Estimated by a model fitted to DFT

When the Fm$\bar{3}$m Co$_2$MnSn(110)/P6/mmm niobium diboride (10$\bar{1}$1) interface is calculated with ML-r²SCAN+rVV10, the work of separation is 3.5 J/m².